H4IrSiB2 (space group I4/mcm), (001) surface / ML-RPBE / H adsorption energy (RPBE) 0.14 eV
AuCu3 on diamond(111) / ML-r²SCAN with HSE06 band edges (remark: this method failed a lab check) / Schottky barrier to the conduction band 4.20 eV
YAu4Pd8 (space group I4/mmm), Pd and Au on each other's sites, charge: 0 / ML-r²SCAN / antisite pair formation energy (nearby sites) 0.25 eV
Ga5RuZr (space group No. 123), (110)-oriented surface / an ML model of the study of adsorption in HSE06 (starting from r²SCAN's structures) / HSE06 adsorption energy of CO -1.74 eV
Sc7Ge2B10Bi (space group No. 156), (01-11)-oriented surface / ML-r²SCAN / surface energy 1.57 J/m2
junction between InAs and Al0.25Ga0.75As0.1875Sb0.8125 (substrate: GaSb(001)) / ML-HSE06 with spin–orbit coupling (remark: this method failed a lab check) / conduction band offset Ec(Al0.25Ga0.75As0.1875Sb0.8125) − Ec(InAs) 0.89 eV
PuBr2Cl4 (space group No. 12) / ML-r²SCAN+rVV10 / electron effective mass m* 11.9 m₀
amorphous Si65Sr29Sn6 oxide / ML-r²SCAN (remark: a learned potential made the glass) / static dielectric constant 7.36
NiSrS2 (space group No. 33) / ML-r²SCAN / bulk modulus K 49.5 GPa
film of Cu2HgSiSe4(010) on CuGaS2(101), fit 2 / ML-r²SCAN+rVV10 with HSE06 band edges / valence band offset Ev(Cu2HgSiSe4) − Ev(CuGaS2) 0.08 eV
Ni4VZr (space group No. 216) / ML-r²SCAN / plasma frequency ωp 2.55 eV
Sn2OBr2·H2O (space group No. 77), vacancy-mediated Br self-diffusion, ion charge: 1, path: the easiest / ML-r²SCAN+rVV10 on a learned potential's paths / diffusion energy barrier 0.48 eV
Sn8Au2Pt (space group No. 12) / ML-r²SCAN / plasma frequency ωp 4.78 eV
InIrNi2B (space group No. 123) / ML-r²SCAN / plasma frequency ωp 3.78 eV
SnZn15S16 (space group No. 156), P at the S position (P_S), at the chemical potential limit most favorable to the defect / ML-r²SCAN+rVV10 with HSE06 band edges (remark: further charges may be stable) / energy of defect formation with the Fermi level at the gap centre 0.30 eV
amorphous Si70Al23Ta7 oxide / ML-HSE06 (remark: a learned potential made the glass) / predicted energy gap including band tails 5.42 eV
non-crystalline 74Y2O3-26Ta2O5 (mol%) / ML-r²SCAN+rVV10 (remark: a learned potential made the glass) / modulus of elasticity in tension 112 GPa
X2 oxyorthosilicate-type Y2SiO5(001)–Ti(0001) interface / ML-r²SCAN+rVV10 (remark: this method failed a lab check) / interfacial work of separation 1.87 J/m2
PtLaBa2 (space group No. 129), (101)-oriented surface / ML-r²SCAN+rVV10 / surface energy 0.51 J/m2
amorphous Si62Zr26Lu12 oxide / ML-r²SCAN+rVV10 (remark: a learned potential made the glass) / ΔEf -3.21 eV per atom
amorphous Te84Al8Zr8 oxide / ML-r²SCAN+rVV10 (remark: a learned potential made the glass) / ΔEf -1.42 eV per atom
non-crystalline Sb68Ge15Te8Se9 / ML-r²SCAN+rVV10 (remark: a learned potential made the glass) / modulus of elasticity in tension 32.1 GPa
non-crystalline Si0.72Ta0.28O0.755N0.923 / ML-r²SCAN with HSE06's shift (remark: a learned potential made the glass; this method failed a lab check) / predicted E_Tauc 3.56 eV
Ca2PdO4 (space group Pbam), Li on Ca's site / ML-HSE06 (remark: further charges may be stable) / (-1/0) acceptor level above the valence band 0.39 eV
Pb2Bi2S5 homobilayer / ML-r²SCAN+rVV10 (remark: this method failed a lab check) / work of adhesion 0.286 J/m2
BiMgON (space group No. 29) / ML-r²SCAN / isotope-pure κph at T = 300 K, averaged over directions (BTE, r2SCAN) 8.5 W m-1 K-1
Zn9Be3Se8SO3 (space group No. 2), (1-10)-oriented surface / ML-r²SCAN / surface energy 0.41 J/m2
Pm-3m TmIn3(111) on I-42d ZnGeAs2(101) / ML-r²SCAN+rVV10 with HSE06 band edges (remark: this method failed a lab check; 4f levels left out) / Schottky barrier to the conduction band 0.62 eV
rutile-type MgF2(100)–Tl(0001) interface / ML-r²SCAN+rVV10 with HSE06 band edges / Schottky barrier to the conduction band 1.61 eV
Pt2TeO6 (space group P31m) / ML-r²SCAN / shear modulus μ 36.2 GPa
film of CdCl2(0001) on Si(110) / ML-r²SCAN+rVV10 with HSE06 band edges / valence band offset Ev(CdCl2) − Ev(Si) -3.46 eV
Pt3Ge2(100) grown on cubic C(110), fit 2 / ML-r²SCAN+rVV10 (remark: this method failed a lab check) / interfacial work of separation 3.46 J/m2